Ti3SiC2/N-terminated diamond(001) metal-semiconductor junction by ML-r2SCAN meta-GGA -> interface energy per unit area -0.30 J/m2
Yb3Ge5/InAs(001) metal-semiconductor junction by ML-r2SCAN meta-GGA -> interface energy per unit area 0.28 J/m2
Ho/GaP(001) metal-semiconductor junction by ML-r2SCAN meta-GGA -> interface energy per unit area -3.30 J/m2
ZrNi2Ga/AlAs(001) metal-semiconductor junction by ML-r2SCAN meta-GGA -> interface energy per unit area 0.48 J/m2
MgCu2/CdTe(110) metal-semiconductor junction by ML-r2SCAN meta-GGA -> interface energy per unit area 0.33 J/m2
Ti2Ga3/6H-SiC(0001) metal-semiconductor junction by ML-r2SCAN meta-GGA -> interface energy per unit area 1.62 J/m2
PdZn/InGaP2(001) metal-semiconductor junction by ML-r2SCAN meta-GGA -> interface energy per unit area 0.85 J/m2
MgGa2/In2AsP(110) metal-semiconductor junction by ML-r2SCAN meta-GGA -> interface energy per unit area 0.34 J/m2
Y2In on Ge(111) by ML-r2SCAN meta-GGA -> interface energy per unit area -1.14 J/m2
ZrSi/GaN(000-1) metal-semiconductor junction by ML-r2SCAN meta-GGA -> interface energy per unit area 0.62 J/m2
Sb/AlGaN2(10-10) metal-semiconductor junction by ML-r2SCAN meta-GGA -> interface energy per unit area 1.69 J/m2
ScGa/CdSe(0001) metal-semiconductor junction by ML-r2SCAN meta-GGA -> interface energy per unit area -1.26 J/m2
V2H on 6H-SiC(0001) by ML-r2SCAN meta-GGA -> interface energy per unit area 1.32 J/m2
GdSi/CdSe(0001) metal-semiconductor junction by ML-r2SCAN meta-GGA -> interface energy per unit area -1.20 J/m2
PdH/SiGe(110) metal-semiconductor junction by ML-r2SCAN meta-GGA -> interface energy per unit area -0.86 J/m2
Ni3Sb/GaP(001) metal-semiconductor junction by ML-r2SCAN meta-GGA -> interface energy per unit area 0.59 J/m2